BaO₂H₂(001) covered by Nb(110)
functional: ML-r2SCAN+rVV10
remark: this method failed a lab check
work of separation W_sep: 1.05 J/m^2